a-Si₃₁.₁Y₂.₅Al₁.₈O₅₆.₉N₇.₈
functional: an ML model of a learned potential
specific mass: 2.54 g cm⁻³

glassy GaMgSrTiON (17.7 at.% Ga, 12.6 at.% Mg, 12.6 at.% Sr, 3.7 at.% Ti, 42.2 at.% O and 11.2 at.% N)
functional: an ML model of a learned potential
specific mass: 4.02 g cm⁻³

amorphous Al-doped SiO₂ (16 cation % Al)
functional: an ML model of a learned potential
specific mass: 2.24 g cm⁻³

a-Si₂₁.₃Y₁₄.₂Sc₃.₉O₄₂.₄N₁₈.₂
functional: an ML model of a learned potential
specific mass: 3.81 g cm⁻³

amorphous silicon-arsenic-sulfur (31 at.% Si, 17 at.% As and 52 at.% S)
functional: an ML model of a learned potential
specific mass: 2.07 g cm⁻³

amorphous germanium-silicon-tellurium (23 at.% Ge, 33 at.% Si and 44 at.% Te)
functional: an ML model of a learned potential
specific mass: 4.49 g cm⁻³

a-Y₃₀.₁Si₁₀.₆O₄₅N₁₄.₂
functional: an ML model of a learned potential
specific mass: 4.65 g cm⁻³

amorphous gallium-silicon-antimony-tellurium (15 at.% Ga, 8 at.% Si, 29 at.% Sb and 48 at.% Te)
functional: an ML model of a learned potential
specific mass: 5.42 g cm⁻³